Machine-learning estimates, not calculations

At the surrogate r²SCAN+rVV10 level, NbSe₃(001) grown on BaI₂(101) (remark: this method failed a lab check: work of separation) shows a W_sep of 0.2 J/m2.